Surrogate-model predictions

c-Si, Cr_i-Co_i
functional: ML-HSE06 hybrid DFT
remark: shallow levels aren't counted
(+1/0) defect level above the top of the valence band: 1.14 eV